At the ML-HSE06 with spin–orbit coupling level, In0.6875Al0.3125As/Ga0.875Al0.125As0.6875P0.3125 on GaP(001) (remark: this method failed a lab check) shows a hole barrier from the first layer into the second of 0.35 eV.

According to ML-DFT-r2SCAN, monoclinic Mn2Pd3Ir [C2/m] has a shear modulus of 74 GPa.

According to ML-DFT-r2SCAN, a tetragonal Co14Cr(001) slab [P4_2/mnm] has a surface energy of 2.44 J/m².

According to ML-DFT-r2SCAN, orthorhombic W3Au2Pt3 [Immm] has a plasma frequency of 4.64 eV.

According to ML-DFT-r2SCAN, amorphous W44Ni38P18 (remark: a learned potential made the glass) has a density of 13.74 g/cm³.

At the ML-r²SCAN+rVV10 with HSE06 band edges level, tetragonal VNi3 (112) deposited on hexagonal MgTe (10-10) (remark: this method failed a lab check) shows an electron barrier of 1.45 eV.

According to ML-DFT-r2SCAN, Nb as a dilute alloying solute in omega-phase titanium has a heat of solution from its element of 0.39 eV.

According to ML-r²SCAN+rVV10 with HSE06 band edges, the hexagonal LiO (0001)/orthorhombic TlF (100) heterojunction has a valence offset (film less substrate) of 1.54 eV.